Calculated results with some random noise added

Calculations on a defect pair of vanadium incorporated on the Si sublattice and a vacancy on the Si sublattice in 4H-SiC with approximate HSE06 hybrid DFT (remark: vanadium_Si–v_Si can rearrange into a lower defect; v_Si can rearrange into a lower defect) yield a binding energy (positive if they attract) (Fermi level at mid-gap) of 0.64 eV.